Values estimated by a neural network:

BaCu7Mg5 (space group Imm2)
functional: ML-DFT-r2SCAN
absorptive part of the interband relative permittivity at 3 eV: 7.8

AgLi2S4V (space group P-42m)
functional: ML-r2SCAN with spin–orbit coupling
r2SCAN gap with SOC: 1.46 eV

BaFeGaO9P2 (space group P-1)
functional: ML-r2SCAN shifted to the HSE06 gap
limiting efficiency of a 0.5-micrometre-thick solar cell based on the direct absorption spectrum: 0.1 %

Zr3Pd2Pt (space group P-3m1)
functional: ML-DFT-r2SCAN
product of resistivity and electron mean free path along the least favourable axis: 12.9 ×10⁻¹⁶ Ω m²

O4PbZn2 (space group Cc)
functional: ML-DFT-r2SCAN
hole effective mass along [001]: 3.6 m_0

Cr4S2SbTe (space group P2/m)
functional: ML-DFT-r2SCAN
solar absorptance of an opaque sample: 57.0 %

P63/mmc AlTi4N3(0001) on Pmc21 AlGaN2(100) [wurtzite (11-20)], fit 3
functional: ML-r2SCAN+rVV10
interface dipole: 0.86 eV

LaO4V (space group I41/amd), neutral vacant oxygen site, O-rich growth conditions
functional: ML-DFT-r2SCAN
unrelaxed E_form: 5.9 eV